Surrogate-model predictions

* bixbyite In2O3, Li at an interstitial site directly beside the Ga-on-In substitution: ML-HSE06 energy gain upon Ga_In(0) + Li_i(+1) → Ga_In–Li_i(+1) 0.21 eV
* wurtzite BeO, extra, interstitial H atom beside Zn in place of one Be atom: ML-estimated HSE06 defect-pair binding energy for Zn_Be(+1) + H_i(+1) → Zn_Be–H_i(+2) -0.76 eV
* silicon, O_Si substitutional defect next to a single Cl atom replacing Si: estimated HSE06 pair binding energy at total charge +1 3.32 eV
* AlAs, W_Al + V_Al complex, q = -2, zinc-blende: ML-r2SCAN rate-limiting migration barrier 2.18 eV
* rock-salt MgO, nearest-neighbour pair of substitutional Li on the Mg site and an extra Cu atom between lattice sites: estimated HSE06 binding energy for Li_Mg(0) + Cu_i(+2) → Li_Mg–Cu_i(+2) 1.73 eV
* GaN in P63mc, diffusing F interstitials carrying total charge +1, wurtzite: ML-HSE06 kinetic barrier to long-range diffusion 2.21 eV
* HfZrO4 in Pc, C on Zr's site next to In on Hf's site, an ordered alloy: ML-HSE06 binding energy (positive if they attract) (Fermi level at the host's own trapped hole's level) 0.49 eV
* C in Fd-3m, substitutional Be on the C sublattice paired with Sb replacing a C atom: ML-predicted HSE06 (remark: shallow levels aren't counted) 0/-1 ionization level above the VBM 2.79 eV
* low quartz (SiO2), substitutional gallium on the silicon sublattice beside silver replacing a silicon atom: surrogate HSE06 (remark: shallow levels aren't counted) E(-3/-4) − E_VBM 5.18 eV
* m-ZrO2, nearest-neighbour pair of B at a site normally held by Zr and substitutional Li on the Zr site: ML-HSE06 neutral binding energy 1.44 eV
* bulk 2H-MoS₂, vanadium interstitial migration, charge state +2: surrogate hybrid DFT (HSE06) migration barrier 1.43 eV
* 4H-SiC, substitutional Ge on the C sublattice next to interstitial C: ML-estimated HSE06 (remark: shallow levels aren't counted) +4/+3 thermodynamic level below the CBM 3.04 eV
* cubic Y2O3, Ga on the Y sublattice in the first coordination shell of Zr substituting for Y: ML-predicted HSE06 neutral complex dissociation energy 0.48 eV
* α-Al2O3, Sn on the Al site beside Cl at an O site: ML-predicted HSE06 binding energy (positive if they attract) (Cl_O(+1) + Sn_Al(+1) → Cl_O–Sn_Al(+2)) -0.41 eV
* monoclinic HfO2 in P21/c, Nb on Hf's site next to interstitial F: estimated HSE06 (remark: shallow levels aren't counted) depth of the +1/0 level below the CBM 4.79 eV
* rhombohedral LaAlO3, nearest-neighbor pair of zinc replacing an aluminum atom and molybdenum on the lanthanum site: ML-estimated HSE06 binding energy (positive if they attract) (between neutral defects) 3.17 eV
* β-Ga2O3 in C2/m, Sc in place of one Ga atom next to an O interstitial: estimated HSE06 (remark: shallow levels aren't counted) transition level above valence band (+1/0) 1.38 eV
* Si2N2O in Cmc21, nearest-neighbour pair of Ga on the Si sublattice and a single In atom replacing Si: ML-estimated HSE06 (remark: shallow levels aren't counted) ε(-1/-2) referenced to the valence band edge 1.98 eV
* sphalerite (ZnS), Sr_Zn substitution next to a H atom at an interstitial site: surrogate HSE06 binding energy (positive if they attract) (between neutral defects) 0.19 eV
* anatase TiO2 in I41/amd, Re_Ti-Si_Ti pair: surrogate HSE06 (remark: shallow levels aren't counted) +3/+2 transition level relative to the CBM (downward) 0.88 eV
* wurtzite AlN, As atom occupying an Al site next to a Ga atom occupying an Al site: ML-predicted HSE06 charge-neutral pair binding energy 0.05 eV
* GaSb in F-43m, Pt_int in charge state +2, zinc-blende: surrogate r2SCAN kinetic barrier to long-range diffusion 0.77 eV
* hexagonal La2O3 in P-3m1, Mn_La-W_La pair: surrogate HSE06 (remark: shallow levels aren't counted) (0/-1) level measured from the valence band maximum 3.76 eV
* β-Si3N4, As on N's site next to Na on Si's site: surrogate HSE06 binding energy, neutral complex from neutral partners 3.89 eV